The numbers that follow are not calculations or measurements: all are machine-learned estimates of what the specified method would give. Some random noise has been added.

For the defect-pair binding energy (all species neutral, positive for attraction) for a pair of adjacent defects in BeO comprising a single Na atom replacing Be and the Sc interstitial, the ML-estimated HSE06 value is 8.3 eV.
Within ML-estimated HSE06, the binding energy (energy released when two neutral defects form a neutral pair) for HfZrO4 with Ca at a site normally held by Zr sitting right next to an interstitial Ti atom comes to about 6.6 eV.
Within the ML-estimated HSE06 approximation, the pair binding strength (energy by which the neutral pair lies below its separate neutral constituents) for one Mn atom in an interstitial position and one F atom in an interstitial position side by side in LaAlO3 takes the value 3.96 eV.
The table lists the ML-estimated HSE06 pair dissociation energy (energy needed to split the neutral pair into isolated neutral defects) for the nearest-neighbour pair of Ru at an interstitial site and an interstitial vanadium atom in rhombohedral LaAlO3 as 1.4 eV.
For the binding energy of the Te_S substitutional defect and one Si atom in place of a host Mo atom on neighbouring sites in MoS2 (P63/mmc) (remark: all defects neutral), ML-estimated HSE06 yields 0.44 eV.
Using ML-estimated HSE06, we find that the defect binding energy (pair and separate parts all uncharged, positive means bound) for P on the O sublattice next to an interstitial vanadium atom in rock-salt MgO is 6.0 eV.
System: a defect pair in SiC (F-43m) with the Mn-on-Si substitution next to Bi at a site normally held by Si; functional: ML-estimated HSE06; defect-pair binding energy (all species neutral, positive for attraction): 2.3 eV.
The neutral complex binding energy for F at a site normally held by S in the first coordination shell of Bi occupying one S site in monolayer MoS2, according to ML-estimated HSE06, is about 1.4 eV.
Checked the ML-estimated HSE06 pair binding strength (energy by which the neutral pair lies below its separate neutral constituents) for zinc-blende ZnS containing an interstitial O atom and an interstitial Sc atom as nearest neighbours and got 5.3 eV.
Turning to a defect pair in HfZrO4 (Pc) with a single W interstitial next to Ta at an interstitial site (remark: all defects neutral), the ML-estimated HSE06 defect-defect binding energy amounts to 0.9 eV.
The ML-estimated HSE06 data give the binding energy for a single Pt interstitial and the Y-on-Sc substitution side by side in Sc2O3 (Ia-3) (remark: all defects neutral) as about 0.81 eV.
Density functional theory with ML-estimated HSE06 puts the binding energy (cost of moving the two defects far apart, all species neutral) for a single La atom replacing Ti immediately neighbouring an interstitial Ti atom in rutile TiO2 at 3.5 eV.
For HfZrO4 in which the Zr vacancy has captured a single Zn interstitial (remark: all defects neutral), we find the ML-estimated HSE06 pair binding energy to be 9.3 eV.
What does ML-estimated HSE06 give for the pairing energy (isolated neutral defects minus neutral pair, positive if bound) of the nearest-neighbour configuration of the N-on-C substitution and O on the C sublattice in 3C-SiC? 1.0 eV.
Using ML-estimated HSE06, we find that the binding energy (neutral pair relative to its separate neutral parts, positive if bound) for zinc-blende ZnS with F occupying one S site sitting right next to O occupying one S site is 0.8 eV.
System: the 1NN complex of the Ca_In substitutional defect with S on the P sublattice in InP (remark: all defects neutral); functional: ML-estimated HSE06; pair binding energy: about 1.86 eV.
Checked the ML-estimated HSE06 binding energy (energy released when two neutral defects form a neutral pair) for the Li_i defect with Ru at an interstitial site as its nearest neighbour in monoclinic ZrO2 and got 0.9 eV.
